This document contains no calculations or measurements, only machine-learned estimates of what each named method would give. Some random noise has been added.

For CuZn(110) on Ni2B(101) (CuAl2 structure) with S at a coverage of 0.56 ML where the two meet (remark: this method has passed no lab check, and failed one on pairs that react), the separation energy per unit area (after relaxation, impurity kept on the side that minimizes the energy) at the ML-r2SCAN+rVV10 level of theory is about 1.5 J/m2.
Q: What is the ML-r2SCAN+rVV10 interfacial work of separation (both surfaces relaxed, impurity retained by the one that binds it more strongly) for a film of W(110) on LaScO3(100) (orthorhombic perovskite structure) with 9.8e14 atoms/cm² of F at the interface (remark: this method failed a lab check: a work of adhesion's change between two substrates)? A: 1.68 J/m².
This section concerns the NbAu2 (relaxed from COD 1510446)/Si(111) heterointerface hosting a single Ti interstitial (remark: an idealized interface), whose segregation energy per dopant atom in ML-r2SCAN is about -0.7 eV.
The predicted relaxed work of separation (impurity left on the energetically preferred surface) for Rh(001) bonded to CaTiO3(100) (orthorhombic perovskite structure) with Cl at 0.42 monolayer coverage in between (remark: not checked against measurements), using ML-r2SCAN, is 0.05 J/m2.
The value we adopt for the ML-r2SCAN segregation energy (minimum dopant energy over interface sites minus its energy within the semiconductor) of an interface between Zr2Si and SiGe(001) containing an interstitial O atom (remark: an idealized interface) is -2.3 eV.
For the pair binding strength (energy by which the neutral pair lies below its separate neutral constituents) for a defect pair in SiGe, ordered as zinc blende (the real alloy is random) with substitutional Hf on the Ge site next to H substituting for Ge, the ML-HSE06 value is about 1.99 eV.
The ML-HSE06 prediction for the binding energy (cost of moving the two defects far apart, all species neutral) of a vacant C site and Sn at a site normally held by Si side by side in 3C-SiC is 1.96 eV.
Within the ML-r2SCAN approximation, the segregation energy (best interface site versus semiconductor bulk, negative values favour pile-up) for one Ga atom in place of a host Ge atom in the interfacial region of PtSi/Ge(110) (remark: an idealized interface) takes the value -0.97 eV.
ML-HSE06 puts the binding energy (drop in energy from two distant neutral defects to one neutral pair) for CaF2 with one Mn atom in place of a host Ca atom sitting right next to the Mn interstitial at 4.34 eV.
ML-HSE06 predicts the defect binding energy (pair and separate parts all uncharged, positive means bound) for a defect pair in fluorite CaF2 with a vacant F site next to the Li_Ca substitutional defect to be 5.0 eV.
The table lists the ML-HSE06 binding energy (separated minus paired, all defects neutral) for the first-neighbour pair formed by an interstitial Na atom and an interstitial Mn atom in monoclinic ZrO2 as about 0.92 eV.
Within the ML-r2SCAN approximation, the relaxed interfacial work of separation for the Bi(0001)/W-ended tungsten carbide-type WC(0001) boundary decorated with F impurities at 5.1e14 cm⁻² (remark: not checked against measurements) takes the value 0.30 J/m2.
Entry for an interface holding 10.2 atoms of O per square nanometre between TiAl(101) and ZrO2-ended cubic perovskite-type BaZrO3(001) (remark: not checked against measurements): ML-r2SCAN interfacial work of separation (both surfaces relaxed, impurity retained by the one that binds it more strongly) = 0.9 J/m².
With the ML-r2SCAN functional, the interface segregation energy for the In_Si substitutional defect sitting between the Au film and the Si(110) surface (remark: an idealized interface) works out to -1.3 eV.
With exchange and correlation described by ML-HSE06, the binding energy (separated minus paired, all defects neutral) for an interstitial Fe atom and Pd at an interstitial site on neighbouring sites in tetragonal SrTiO3 is about 0.8 eV.
ML-HSE06 | a single Al interstitial adjacent to a substitutional Ba atom in Si | binding energy (separated minus paired, all defects neutral) | 2.8 eV
The solute segregation energy (energy with the dopant at its preferred interface site less that with it in the semiconductor) for substitutional Se on the Si site at the junction of Ta2Si (CuAl2 type) and Si(001) (remark: an idealized interface), according to ML-r2SCAN, is -1.7 eV.
